Machine-learning estimates, not calculations

corundum alumina, diffusion of interstitial Sb, +3 charge state
functional: ML-predicted r2SCAN
migration barrier: 3.09 eV

silicon, B_{Si}–N_{i} complex
functional: ML-predicted HSE06
E_bind (energy released on pairing) for neutral pair from neutral constituents: 1.73 eV

4H-SiC [P63mc], Bi on Si's site next to Sc on Si's site
functional: ML-HSE06
remark: shallow levels aren't counted
(0/+1) charge transition level below the CBM: 3 eV

monoclinic hafnium oxide [P21/c, no. 14], V_{Hf}–O_{i} complex
functional: estimated HSE06
remark: shallow levels aren't counted
(0/+1) charge transition level above the VBM: 1.06 eV

germanium, Te_{Ge}–Li_{i} complex
functional: ML-HSE06
E_bind (energy released on pairing) for n-type limit, E_F = E_c: 0.06 eV

carbon [Fd-3m, no. 227], Mg_{C}–Cl_{i} complex
functional: ML-predicted HSE06
remark: shallow levels aren't counted
(−1/0) charge transition level above the VBM: 2.66 eV

gallium nitride, B_{Ga}–Mo_{Ga} complex
functional: ML-estimated HSE06
E_bind (energy released on pairing) for B_{Ga} (q = 0) + Mo_{Ga} (q = +2) ⇌ (B_{Ga}-Mo_{Ga}) (q = +2): 0.25 eV

gallium phosphide, diffusion of interstitial Zr, neutral
functional: ML-r2SCAN
migration barrier: 1.57 eV

Si2N2O [Cmc21], Ti on Si's site next to Y on Si's site
functional: ML-predicted HSE06
remark: shallow levels aren't counted
(−3/−2) charge transition level below the CBM: 0.09 eV

hexagonal lanthanum oxide, diffusion of interstitial Pd, +2 charge state
functional: surrogate HSE06
migration barrier: 1.12 eV

β-silicon nitride, Cr_{i}–Na_{i} complex
functional: surrogate HSE06
E_bind (energy released on pairing) for Cr_{i} (q = -1) + Na_{i} (q = +1) ⇌ (Cr_{i}-Na_{i}) (q = 0): 1.48 eV

zinc-blende Si0.5Ge0.5, S_{Ge}–Mn_{i} complex, an ordered alloy
functional: ML-predicted HSE06
E_bind (energy released on pairing) for n-type limit, E_F = E_c: 1.13 eV

quartz (silica) [P3221, no. 154], Fe_{Si}–P_{Si} complex
functional: ML-HSE06
E_bind (energy released on pairing) for Fe_{Si} (q = -1) + P_{Si} (q = +1) ⇌ (Fe_{Si}-P_{Si}) (q = 0): 1.34 eV

wurtzite ZnO [P63mc], Ag on Zn's site next to a vacancy of O
functional: ML-HSE06
E_bind (energy released on pairing) for Ag_{Zn} (q = -1) + V_{O} (q = +2) ⇌ (Ag_{Zn}-V_{O}) (q = +1): 1.71 eV

ordered Hf0.5Zr0.5O2 [Pc, no. 7], Mg_{Hf}–N_{i} complex, an ordered alloy
functional: ML-HSE06
E_bind (energy released on pairing) for Mg_{Hf} (q = -2) + N_{i} (q = -1) ⇌ (Mg_{Hf}-N_{i}) (q = -3): -0.14 eV

IGZO [P2/m, no. 10], Mg_{Zn}–Li_{i} complex, an ordered alloy
functional: ML-estimated HSE06
E_bind (energy released on pairing) for neutral pair from neutral constituents: -0.03 eV

h-boron nitride [P63/mmc, no. 194], Si_{B}–Ta_{B} complex
functional: ML-HSE06
remark: shallow levels aren't counted
(+2/+3) charge transition level below the CBM: 4.31 eV

monoclinic ZrO2 [P21/c], Al on Zr's site next to Ta on Zr's site
functional: ML-estimated HSE06
E_bind (energy released on pairing) for Al_{Zr} (q = -1) + Ta_{Zr} (q = 0) ⇌ (Al_{Zr}-Ta_{Zr}) (q = -1): 0.09 eV

indium phosphide, As_{In}–Zn_{In} complex
functional: ML-estimated HSE06
E_bind (energy released on pairing) for p-type limit, E_F = E_v: 0.59 eV

BeO [P63mc], S migration by the interstitial mechanism, wurtzite, charge -2
functional: estimated r2SCAN
migration barrier: 2.4 eV

rutile germanium dioxide [P42/mnm, no. 136], H_{i}–Na_{i} complex
functional: ML-predicted HSE06
E_bind (energy released on pairing) for H_{i} (q = +1) + Na_{i} (q = +1) ⇌ (H_{i}-Na_{i}) (q = +2): -0.17 eV

zircon (ZrSiO4), P_{Si}–Sb_{Si} complex
functional: ML-HSE06
E_bind (energy released on pairing) for E_F = E_v + E_g/2: -0.23 eV

aluminum nitride, Si_{Al}–C_{i} complex
functional: ML-HSE06
E_bind (energy released on pairing) for Si_{Al} (q = +1) + C_{i} (q = +2) ⇌ (Si_{Al}-C_{i}) (q = +3): -0.96 eV

bulk 2H-tungsten diselenide, diffusion of interstitial Br, +3 charge state
functional: ML-estimated HSE06
migration barrier: 1.33 eV